Surrogate-model predictions

1. zircon-type ZrSiO4, Mo-on-Zr substitution immediately neighbouring one N atom in place of a host O atom: estimated HSE06 (remark: shallow levels aren't counted) +3/+2 transition level relative to the CBM (downward) 5.68 eV
2. h-BN in P63/mmc, Sb at a site normally held by B paired with a single Na atom replacing B at nearest-neighbour distance: surrogate HSE06 (remark: shallow levels aren't counted) ε(+1/0) − E_V 1.63 eV
3. diamond cubic Si, Bi on Si's site next to Pd on Si's site: estimated HSE06 complex binding energy, Bi_Si(+1) + Pd_Si(-1) → Bi_Si–Pd_Si(0) 0.57 eV
4. bulk 2H-MoS2, P_S-Zr_Mo pair: ML-estimated HSE06 binding energy (positive if they attract) (Fermi level at the valence band's top) 0.17 eV
5. ZrO2 in P42/nmc, +1 state of N(O) diffusing via V(O), tetragonal: surrogate HSE06 migration barrier 1.16 eV
6. AlAs, As-site N with an adjacent As vacancy [-1], zinc-blende: ML-estimated HSE06 activation energy for migration 2.98 eV
7. CaF2 in Fm-3m, Sr interstitial [+2], fluorite-type: ML-predicted r2SCAN migration barrier 1.82 eV
8. tetragonal SrTiO3, complex of substitutional zirconium on the titanium sublattice and interstitial carbon: ML-HSE06 (remark: shallow levels aren't counted) thermodynamic +4/+2 level above the valence band 2.07 eV
9. monoclinic HfO2 in P21/c, nearest-neighbour configuration of an extra Na atom between lattice sites and the Zr-on-Hf substitution: ML-estimated HSE06 binding energy (positive if they attract) (between neutral defects) 0.33 eV
10. ZB InP, As on P's site next to Sr on In's site: estimated HSE06 association energy for As_P(0) + Sr_In(-1) → As_P–Sr_In(-1) -0.03 eV
11. litharge-type SnO, boron substituting for tin paired with fluorine in place of one oxygen atom: ML-estimated HSE06 complex binding energy with E_F at mid-gap 0.41 eV
12. rutile GeO2, nearest-neighbour pair of Sb at a site normally held by Ge and Na at an interstitial site: ML-predicted HSE06 (remark: shallow levels aren't counted) transition level above valence band (+2/0) 3.64 eV